Estimated by a model fitted to DFT

Compound  Theory  Remark  Work of separation [J/m2]
Pbcn Mo2C(010) on I4/mcm Hf2Ge(112)  ML-predicted r²SCAN+rVV10  -  5.04
orthorhombic LaInO3(001) covered by cubic Au(110)  ML-predicted r²SCAN+rVV10  this method failed a lab check: work of separation  1.31
tetragonal Zr5Te4(110) covered by cubic Ir(110)  ML-predicted r²SCAN+rVV10  -  3.06
cubic Li(110) covered by trigonal Ta2N(11-2-1)  ML-predicted r²SCAN+rVV10  -  2.33
trigonal BaMg2As2(0001) covered by hexagonal NbB2(10-11)  ML-predicted r²SCAN+rVV10  this method failed a lab check: work of separation  1.25
orthorhombic Ru4Si3(001) covered by tetragonal ZrAl3(001)  ML-predicted r²SCAN+rVV10  -  3.68
Tl(0001) on HfN(001) (rock salt structure)  ML-predicted r²SCAN+rVV10  this method has passed no lab check, and failed one on pairs that react  1.44
cubic Ir(100) covered by tetragonal Fe2B(001)  ML-predicted r²SCAN+rVV10  -  5.73
Zr-terminated CaZrO3(010) with a Rh(001) overlayer  ML-predicted r²SCAN+rVV10  this method failed a lab check: a work of adhesion's change between two substrates  1.79
Au(001) on Mo-ended Mo3Si(110) (A15 structure)  ML-predicted r²SCAN+rVV10  this method has passed no lab check, and failed one on pairs that react  3.47
tetragonal TaMoN(001) covered by cubic TaC(100)  ML-predicted r²SCAN+rVV10  -  3.49
cubic SrZrO3(110) covered by rhombohedral TlBiS2(10-14)  ML-predicted r²SCAN+rVV10  -  0.85
orthorhombic Co2Si(100) covered by hexagonal Zr5Ge3(10-10)  ML-predicted r²SCAN+rVV10  -  4.95
hexagonal Ti(10-10) covered by rhombohedral Sb(0001)  ML-predicted r²SCAN+rVV10  -  2.76
tetragonal GdVO4(100) covered by rhombohedral MoB2(10-11)  ML-predicted r²SCAN+rVV10  this method failed a lab check: work of separation  1.52
cubic Fe3Si(110) covered by cubic TbMg(110)  ML-predicted r²SCAN+rVV10  -  2.71
Fm-3m TiC(100) on R-3m KPrTe2(10-14)  ML-predicted r²SCAN+rVV10  this method failed a lab check: work of separation  0.57
tetragonal BaWO4(001) covered by orthorhombic SrNbO3(010)  ML-predicted r²SCAN+rVV10  this method failed a lab check: work of separation  1.56
Pm-3m ThTe(111) on R-3m YOF(0001)  ML-predicted r²SCAN+rVV10  this method failed a lab check: work of separation  0.81
cubic K2S(111) covered by hexagonal NbSi2(10-11)  ML-predicted r²SCAN+rVV10  this method failed a lab check: work of separation  0.58
Cmcm YGe(001) on P-3m1 MgI2(0001)  ML-predicted r²SCAN+rVV10  this method failed a lab check: work of separation  0.32
cubic ZnS(110) covered by cubic YPt3(100)  ML-predicted r²SCAN+rVV10  this method failed a lab check: work of separation  1.67
cubic Li(111) covered by hexagonal TaGe2(0001)  ML-predicted r²SCAN+rVV10  -  2.07
Pm-3n Nb3Au(100) on P-3m1 TiSe2(0001)  ML-predicted r²SCAN+rVV10  -  1.95
Pbcn Mo2C(010) on P3121 Te(10-10)  ML-predicted r²SCAN+rVV10  this method failed a lab check: work of separation  2.32
tetragonal ZnP2(001) covered by tetragonal HfGeO4(001)  ML-predicted r²SCAN+rVV10  -  1.05
rhombohedral Cr2O3(0001) covered by trigonal Se(10-10)  ML-predicted r²SCAN+rVV10  -  0.6
Ce(111) on Li2O(110) (antifluorite structure)  ML-predicted r²SCAN+rVV10  this method failed a lab check: a work of adhesion's change between two substrates  1.37
Pbcn W2C(111) on Fm-3m Ir(111)  ML-predicted r²SCAN+rVV10  -  5.08
rhombohedral LiRhO2(10-14) covered by tetragonal Mo3B2(100)  ML-predicted r²SCAN+rVV10  this method failed a lab check: work of separation  4.03
R-3c LaCuO3(10-14) on P42/mnm RuO2(100)  ML-predicted r²SCAN+rVV10  -  2.4
tetragonal Cr5B3(101) covered by cubic ZrIr3(100)  ML-predicted r²SCAN+rVV10  -  6.03